ML estimates for materials that may not exist (not first-principles results)

Fe/GaP(100) metal-semiconductor junction by ML-DFT (r2SCAN) => areal energy density of the interface 3.24 J/m2
Im-3m Cr(100) on Pnma BaCeO3(001) by ML-r2SCAN+rVV10 (remark: this method failed a lab check) => interfacial work of separation 1.87 J/m2
caesium tetrathiomolybdate (Cs₂MoS₄) (space group I-4) by ML-DD-r2SCANH with spin-orbit coupling => predicted Eg 3.10 eV
a-Ge₀.₅₉Sr₀.₂₁Ta₀.₂O₁.₈₉ by ML-DFT (r2SCAN) (remark: a learned potential made the glass) => formation energy -2.52 eV/atom
NbCrN/GaN(0001) metal-semiconductor junction by ML-DFT (r2SCAN) => areal energy density of the interface 0.00 J/m2
a-Ge₀.₅₇Al₀.₃La₀.₁₃O₁.₇₈₅ by ML-r2SCAN+rVV10 (remark: a learned potential made the glass) => E 82 GPa
monolayer Sb2Te3 on Re(10-10) by ML-r2SCAN+rVV10 with HSE06 band edges (remark: this method failed a lab check) => n-SBH -0.10 eV
hexagonal PtSb(10-10)/monoclinic MoO₂(010) interface, lattice match 2 by ML-r2SCAN+rVV10 (remark: this method failed a lab check) => interfacial work of separation 0.51 J/m2